Within ML-HSE06 + SOC, InP/In$_x$Ga$_{1-x}$P (x = 0.8125) (substrate: GaAs$_{0.25}$Sb$_{0.75}$(001)) (remark: this method failed a lab check) is found to have a conduction band offset of In$_{0.8125}$Ga$_{0.1875}$P with respect to InP of 0.02 eV.

Pb$_2$Pd$_2$Hg$_{19}$ (No. 198) was studied in ML-r2SCAN+rVV10, where its incompressibility equals 47.2 GPa.

Zn$_x$Mg$_{1-x}$Se (x = 0.5)/Si$_{1-x}$Ge$_x$ (x = 0.5625) (substrate: Si$_{0.75}$Ge$_{0.25}$(001)) was studied in ML-HSE06 + SOC (remark: this method failed a lab check), where its valence band offset of Zn$_{0.5}$Mg$_{0.5}$Se with respect to Si$_{0.4375}$Ge$_{0.5625}$ equals -1.49 eV.

(NH4)2PdBr6 (C2) was studied in ML-HSE, where its estimated band gap E$_g$ equals 1.47 eV.

the TiCu/CdZnTe$_2$(001) interface was studied in ML-r²SCAN, where its interfacial energy equals 0.22 J m-2.

HfGdO$_4$ (No. 2) was studied in ML-r²SCAN, where its high-frequency dielectric constant ε$_∞$ (r2SCAN) equals 4.37.

Cu$_2$CdSiS$_4$(010) covered by WP$_2$(021) was studied in ML-r2SCAN+rVV10 with HSE06 band edges (remark: this method failed a lab check), where its Schottky barrier to the conduction band equals 1.28 eV.

Within ML-r2SCAN+rVV10, amorphous Ga$_{0.5}$In$_{0.4}$Si$_{0.1}$O$_{1.55}$ (remark: a learned potential made the glass) is found to have an E-modulus of 106 GPa.